Estimates, from a fitted model

For each compound: ML-estimated thermal conductivity [W m⁻¹ K⁻¹]; ML-estimated formation enthalpy [eV/atom]; ML-estimated volume per atom [Å³]; ML-estimated Debye characteristic temperature [kelvin]
ZnGeP0.46As1.54 | 5.4, -0.24, 21.9, 337
Sr5Sm3As2BrO14 | 1.57, -3.03, 15.83, 383
RuZr2 (Pnnm) | 16.5, -0.45, 19.51, 275
BaIn2GeSe6 | 0.54, -0.95, 28.4, 191
BaH4SeO6 | 1.12, -1.48, 12.16, 270
Yb0.005MgSc0.015SiN2O0.03 | 17.8, -1.42, 10.75, 879
AsSePd0.9Ni0.1 | 11.6, -0.38, 18.66, 256
LaPSO | 2.64, -2.38, 20.2, 299
LiLuTeMo2O11 | 2.00, -2.16, 13.06, 347
K6Mg2O5 (P42/mnm) | 2.24, -1.87, 18.78, 340
Nd2Si1.84Ge0.16O7 | 1.58, -3.52, 12.86, 476
H2Cl3 | 1.57, -0.52, 21.1, 158
Ta3.49Sb0.51 | 8.9, -0.12, 18.31, 248
AlBrO | 5.6, -2.54, 18.42, 321
DyInTe | 11.7, -1.07, 28.1, 192
SbW3Se8 | 4.30, -0.44, 22.2, 199
RbBa3Ag11S9 | 0.299, -0.78, 23.3, 184
Pt2S11W6 | 6.9, -0.70, 17.51, 285
Zn0.04Cu0.96SeO3 | 2.28, -0.91, 12.64, 339
SiTe4V4 | 1.78, -0.52, 21.7, 236
Ca3.7Tb0.3Bi3 | 0.80, -0.97, 31.7, 183
Nb4SiS4 | 3.45, -1.10, 17.84, 374
La0.93Yb1.07Si2O7 | 3.28, -3.54, 12.92, 456
Rb7Mn3Br13 | 0.81, -1.76, 36.0, 137